Machine-learning estimates.

ruthenium monoaluminide (RuAl) (space group No. 198), aluminum diffusing interstitially, path: the easiest by ML-r²SCAN on a learned potential's paths → E$_{mig}$ 0.40 eV